Machine-learning estimates, not calculations

cubic BN(110) covered by bcc K(110) was studied in ML-r2SCAN+rVV10 (remark: this method failed a lab check: work of separation), where its ideal work of separation (W_sep) equals 0.92 J m-2.
Within ML-r2SCAN+rVV10, hexagonal Hf5Si3(0001) covered by hexagonal Ti2InN(0001) is found to have an ideal work of separation (W_sep) of 4.55 J m-2.
Within ML-r2SCAN+rVV10, rhombohedral PtTe(0001) covered by γ′-Cu3Al(001) is found to have an ideal work of separation (W_sep) of 1.21 J m-2.
Within ML-r2SCAN+rVV10, Ir(111) deposited on Sc-terminated aluminium diboride-type ScB2(11−21) (remark: this method has passed no lab check, and failed one on pairs that react) is found to have a separation work of 3.45 J m-2.
orthorhombic LaInO3(100) covered by cubic V3Ge(110) was studied in ML-r2SCAN+rVV10 (remark: this method failed a lab check: work of separation), where its ideal work of separation (W_sep) equals 3.13 J m-2.
Within ML-r2SCAN+rVV10, cubic SrTl(110) covered by ε-Cu15Si4(110) is found to have an ideal work of separation (W_sep) of 2 J m-2.
K(110) deposited on YB-terminated aluminium diboride-type YB2(11−21) was studied in ML-r2SCAN+rVV10 (remark: this method has passed no lab check, and failed one on pairs that react), where its separation work equals 0.87 J m-2.
Within ML-r2SCAN+rVV10, orthorhombic BaPdS2(010) covered by tetragonal La2Pd2O5(100) is found to have an ideal work of separation (W_sep) of 1.2 J m-2.
tetragonal MnAl(001) covered by cubic YB12(111) was studied in ML-r2SCAN+rVV10, where its ideal work of separation (W_sep) equals 5.05 J m-2.
trigonal Ho2O2Se(01-11) covered by fcc Cu(100) was studied in ML-r2SCAN+rVV10 (remark: this method failed a lab check: work of separation), where its ideal work of separation (W_sep) equals 1.35 J m-2.
Within ML-r2SCAN+rVV10, P4/mmm PdHg(101) on P63/m Ba4Ta2O9(10-12) (remark: this method failed a lab check: work of separation) is found to have an ideal work of separation (W_sep) of 0.71 J m-2.
palmierite-type Ba3V2O8(0001) covered by trigonal Ti6O(0001) was studied in ML-r2SCAN+rVV10 (remark: this method failed a lab check: work of separation), where its ideal work of separation (W_sep) equals 1.21 J m-2.
W(110) deposited on cubic perovskite-type KTaO3(110) was studied in ML-r2SCAN+rVV10 (remark: this method failed a lab check: a work of adhesion's change between two substrates), where its separation work equals 1.65 J m-2.
Within ML-r2SCAN+rVV10, zinc-blende BeTe(100) covered by oP10-CrB4(101) (remark: this method failed a lab check: work of separation) is found to have an ideal work of separation (W_sep) of 1.57 J m-2.
Within ML-r2SCAN+rVV10, cubic LaP(100) covered by cubic Ir3Ge7(110) (remark: this method failed a lab check: work of separation) is found to have an ideal work of separation (W_sep) of 1.53 J m-2.
cubic GaN(110) covered by chalcopyrite ZnSnSb2(110) was studied in ML-r2SCAN+rVV10, where its ideal work of separation (W_sep) equals 1.14 J m-2.